Estimates, from a fitted model

ML-estimated bulk modulus [gigapascals]
O12Se3Ti2: 46.7
F7KLuY: 70
CoH7N2O5P: 38.6
Er2S7Ti2: 82
CrSe0.9988I0.0012 [Fm-3m]: 72
AsNO: 39.4
Ir0.8Ru0.2: 338
Fe1.023Sn0.02Sb0.98 [P63/mmc]: 88
CaSbFeF: 65
Dy2Ni12Sb7: 131
Mo2N2O10S: 27.5
Gd5Lu3O12: 140
SrFe2As1.79P0.21: 68
BrCr3Nb2O9: 117
Co4GdMg12: 58
Ca2.91Ni0.09V2O8 [Cmce]: 86